# A fitted model's guesses for materials that may not exist (not simulated directly)

[ML-r2SCAN+rVV10 with HSE06 band edges] Fd-3m MgSc2S4 (110) deposited on P4/nmm LaOF (100), lattice match 3: valence band discontinuity ΔE_v (positive if higher in MgSc2S4) = 1.15 eV
[ML-r2SCAN+rVV10 with HSE06 band edges] 4H SiC(11-20) on P63/mmc WSe2(0001), fit 2: valence band discontinuity ΔE_v (positive if higher in SiC) = -0.94 eV
[ML-r2SCAN+rVV10] Cr3Se4 homobilayer (remark: this method failed a lab check): ideal work of separation = 0.368 J/m2
[ML-r2SCAN+rVV10] Ir (111)/SrO-terminated cubic perovskite-type SrTiO3 (001) (remark: this method failed a lab check): work of separation W_sep = 0.90 J/m2
[ML-r2SCAN+rVV10] I4/mmm Sr2TiO4(001) on Fd-3m ZnRh2O4(100) (remark: this method failed a lab check): work of separation W_sep = 1.74 J/m2
[ML-r2SCAN+D3] amorphous Ga30Si6Se39Te25 (remark: a learned potential made the glass): formation energy per atom = -0.37 eV/atom
[ML-rev-vdW-DF2] TaTiN (P4/nmm, tetragonal): ΔH_f = -1.25 eV/atom
[ML-r2SCAN meta-GGA] Pt3Sn deposited on α-Ga2O3 (0001): interfacial energy per unit area (γ_int) = 1.27 J/m2
[ML-r2SCAN meta-GGA] scandium (Sc) (P63/mmc, hexagonal), dilute solid solution of gallium: solution energy referenced to the solute's elemental chemical potential = -1.26 eV
[ML-r2SCAN meta-GGA] Sr2MgFeSi6Ir5 (F-43m, cubic): ΔH_f = -0.69 eV/atom
[ML-r2SCAN+rVV10] amorphous W26Se61In13 (remark: a learned potential made the glass): formation energy per atom = -0.49 eV/atom
[ML-r2SCAN meta-GGA] K12Ti12PoS29 (P1, triclinic): valence-band hole effective mass = 5.4 m_e